Surrogate-model predictions

formula	case	functional	neutral-state association energy [eV]
orthorhombic Si2N2O	single Ca atom replacing Si and W at a site normally held by Si on neighbouring sites	ML-estimated HSE06	4.14